Formula, Functional, Remark, Interfacial cleavage energy [J/m2]
Re-terminated rhenium diboride-type ReB₂(0001) with an AgMg(110) overlayer, ML-r²SCAN+rVV10, this method failed a lab check, 2.9